At the ML-r2SCAN+rVV10 and r2SCAN level, tetragonal ordered GaSb₀.₅As₀.₅ in P-4m2, #115 shows a hydrostatic charge coefficient dh (absolute value) of 0.03 pC/N. According to ML-r2SCAN+U and HSE06, monoclinic GaVCaSrO₅ in C2, #5 has a hydrostatic charge coefficient dh (absolute value) of 0.83 pC/N. At the ML-r2SCAN level, Mg6Ge9N16 in P1 shows a hydrostatic charge coefficient dh (absolute value) of 0.53 pC/N. According to ML-r2SCAN, tetragonal GaCo₂Zr₂Sb in I-42d, #122 has a hydrostatic charge coefficient dh (absolute value) of 0.07 pC/N. At the ML-r2SCAN+rVV10 and r2SCAN level, tetragonal PbSe₂ in I-42d, #122 shows a hydrostatic charge coefficient dh (absolute value) of 0.00 pC/N. According to ML-r2SCAN, orthorhombic PtCuBiSe₃ in P2₁2₁2₁, #19 has a hydrostatic charge coefficient dh (absolute value) of 0.15 pC/N. According to ML-r2SCAN, La11Nb3O24 in P1 has a hydrostatic charge coefficient dh (absolute value) of 4.08 pC/N. At the ML-r2SCAN and PBEsol+U level, monoclinic Cu₂CoAl₆SrS₁₃ in Pm, #6 shows a hydrostatic charge coefficient dh (absolute value) of 2.16 pC/N.